Neural-network predictions (not calculations)

compound & space group & functional & elastic constant (C11) [GPa] \\
\hline
BaB$_2$C$_2$ & I4/mcm & ML-r2SCAN & 351 \\
UAs & R$\bar{3}$m & ML-r2SCAN+rVV10 & 144 \\
Ba3Ca4Sn3N2 & Cmmm & ML-r2SCAN & 83 \\
Al$_2$Ir$_5$P & I4/mcm & ML-r2SCAN & 439 \\
AuAsTe & Pca2$_1$ & ML-r2SCAN+rVV10 & 44 \\
Cs$_3$Sr$_4$C$_3$O$_9$F$_5$ & P6$_3$mc & ML-r2SCAN & 88 \\
AlCo$_8$Nb$_3$ & P3m1 & ML-r2SCAN & 278 \\
AsSb$_3$Se$_6$ & Cm & ML-r2SCAN+rVV10 & 52 \\
Ir$_2$Rh$_3$Sr$_2$B$_4$ & Fmmm & ML-r2SCAN & 347 \\
N$_4$H$_{16}$CdBr$_6$ & P4/mnc & ML-r2SCAN+rVV10 & 34 \\
Mn$_2$Zr$_2$Si$_2$C & C2/m & ML-r2SCAN & 283 \\
LiTl$_2$K$_3$TeO$_6$ & Cc & ML-r2SCAN & 71 \\
NdAuAs2 & Pnma & ML-r2SCAN & 131 \\
SnZnSSe & R3m & ML-r2SCAN+rVV10 and HSE06 & 72 \\
Sn$_2$Cu$_2$Sr & P4/nmm & ML-r2SCAN & 108 \\
La3Ni4Sr2 & C2/m & ML-r2SCAN & 47 \\